Estimated by a model fitted to DFT

monoclinic ZrO2, nearest-neighbour pair of As on the Zr sublattice and Ca at a site normally held by Zr; ML-predicted HSE06 (remark: shallow levels aren't counted); transition level above valence band (+1/-1) 1.24 eV
wurtzite AlN (P63mc), Y atom occupying an Al site paired with a Co_i interstitial; ML-estimated HSE06 (remark: shallow levels aren't counted); +1/0 thermodynamic level (from VBM) 4.39 eV
diamond, single Li interstitial with Mg on the C sublattice as its nearest neighbour; ML-estimated HSE06; binding energy (attraction positive) for Mg_C(0) + Li_i(+1) → Mg_C–Li_i(+1) 2.72 eV
monoclinic HfO2, Se_O substitution next to Si on the Hf site; ML-HSE06; defect-pair binding energy for Se_O(0) + Si_Hf(-2) → Se_O–Si_Hf(-2) 1.21 eV
Hf0.5Zr0.5O2 in hafnia's polar orthorhombic form, with Hf and Zr in alternate (001) planes, Cu at an interstitial site immediately neighbouring the Cu-on-Hf substitution; ML-HSE06 (remark: shallow levels aren't counted); -1/-2 charge-state transition energy above the VBM 3.15 eV
4H-SiC, complex of a Li atom occupying a Si site and a vacant C site; surrogate HSE06 (remark: shallow levels aren't counted); +1/0 level, VBM-referenced 0.55 eV
wurtzite GaN, Sn_Ga substitution beside a Si atom occupying a N site; ML-HSE06; binding energy for all-neutral constituents 2.61 eV
sapphire (Al2O3), boron in place of one aluminum atom paired with substitutional carbon on the oxygen sublattice; ML-HSE06; pair binding energy (B_Al(0) + C_O(+2) → B_Al–C_O(+2)) 2.58 eV
α-quartz SiO2, nearest-neighbor pair of a N interstitial and C on the Si site; ML-estimated HSE06 (remark: shallow levels aren't counted); position of the 0/-1 level above the VBM 4 eV
GaP (F-43m), Sr_Ga–V_Ga pair in the -4 charge state, zinc-blende; ML-r2SCAN; diffusion barrier 2.37 eV
diamond cubic Si (Fd-3m), C replacing a Si atom next to an extra, interstitial Si atom; ML-HSE06 (remark: shallow levels aren't counted); +2/0 level relative to the VBM 0.34 eV